Neural-network predictions for known or invented materials (not first-principles results)

When K$_{2}$TaSbO$_{6}$(110) (space group Fm$\bar{3}$m) is calculated with ML-r2SCAN meta-GGA, the ionization potential is 6.49 eV.
When the (100) surface plane of anhydrous magnesium chloride (MgCl$_{2}$) (space group Fd$\bar{3}$m) is calculated with ML-r2SCAN+U+rVV10, the ionization potential is 7.94 eV.
When Ca$_{3}$GeS$_{4}$(0001) (space group R$\bar{3}$m) is calculated with ML-r2SCAN meta-GGA, the ionization potential is 5.72 eV.
We ran ML-r2SCAN meta-GGA on the (100) surface of Cs3La2AuS4 (space group P21/m) and found that its ionization potential is 2.28 eV.
We ran ML-r2SCAN meta-GGA on the (110) surface plane of sodium vanadium trioxide (NaVO$_{3}$) (space group P2$_{1}$/c) and found that its ionization potential is 7.29 eV.
When In$_{2}$Hf$_{2}$O$_{7}$(110) (space group Fd$\bar{3}$m) is calculated with ML-r2SCAN meta-GGA, the ionization potential is 6.08 eV.
When Ag$_{2}$Be$_{2}$AlV$_{3}$O$_{12}$(010) (space group Cc) is calculated with ML-GGA-PBEsol, the ionization potential is 6.61 eV.
We ran ML-r2SCAN meta-GGA on NaMn$_{2}$NS(103) (space group P4mm) and found that its ionization potential is 3.64 eV.
When Sr$_{2}$BeO$_{3}$(001) (space group C2/c) is calculated with ML-r2SCAN meta-GGA, the ionization potential is 4.33 eV.
When the (110) surface of In2WN4 (space group Imma) is calculated with ML-r2SCAN meta-GGA, the ionization potential is 5.15 eV.
We ran ML-r2SCAN+rVV10 on Y$_{3}$MgONSe$_{3}$(013) (space group P2$_{1}$/m) and found that its ionization potential is 4.80 eV.
We ran ML-r2SCAN+rVV10 on ordered Na$_{0.25}$Li$_{2.75}$P(0001) (space group R$\bar{3}$m) and found that its ionization potential is 2.74 eV.
We ran ML-r2SCAN meta-GGA on the (001) surface plane of copper(I) tetrathiomolybdate (Cu$_{2}$MoS$_{4}$) (space group I$\bar{4}$2m) and found that its ionization potential is 5.98 eV.
When the (001) surface of AgCu2NbTe4 (space group P-42m) is calculated with ML-r2SCAN meta-GGA, the ionization potential is 4.39 eV.
We ran ML-r2SCAN+rVV10 on Cs$_{3}$TaSe$_{4}$(010) (space group Pnma) and found that its ionization potential is 4.19 eV.
We ran ML-r2SCAN+rVV10 on Sr$_{2}$Ca$_{2}$BiSbO(110) (space group I4mm) and found that its ionization potential is 2.65 eV.
We ran ML-r2SCAN meta-GGA on CdAl$_{4}$As$_{4}$S(013) (space group Imm2) and found that its ionization potential is 5.68 eV.
We ran ML-r2SCAN meta-GGA on K$_{2}$LaCr$_{4}$C$_{2}$IO$_{19}$(02$\bar{1}$) (space group P1) and found that its ionization potential is 6.70 eV.
When BaHg$_{2}$P$_{2}$(10$\bar{1}$1) (space group P$\bar{3}$m1) is calculated with ML-r2SCAN+rVV10, the ionization potential is 3.77 eV.
When the (11-20) surface of KAl8SnBi2Sb7 (space group R3m) is calculated with ML-r2SCAN meta-GGA, the ionization potential is 4.67 eV.
When the (100) surface plane of TiO(SeO$_{4}$) (space group Pnma) is calculated with ML-r2SCAN+rVV10, the ionization potential is 8.83 eV.
We ran ML-r2SCAN meta-GGA on Ba$_{3}$Y(BS$_{3}$)$_{3}$(3$\bar{2}$$\bar{1}$2) (space group R$\bar{3}$) and found that its ionization potential is 5.48 eV.
We ran ML-r2SCAN meta-GGA on the (130) surface plane of Dy$_{2}$O$_{2}$(CO$_{3}$) (space group Cmcm) (remark: 4f levels left out) and found that its ionization potential is 6.22 eV.
When B$_{6}$AsP$_{5}$(0001) (space group P3m1) is calculated with ML-r2SCAN+rVV10, the ionization potential is 5.44 eV.